formula & symmetry & system & functional & change in total supercell magnetisation on introducing a vacancy [Bohr magnetons] \\
\hline
tetragonal Mo1 Ni2 O4 & I4/mmm & neutral point defect V$_{O}$ & ML-DFT-r2SCAN & 0.01 \\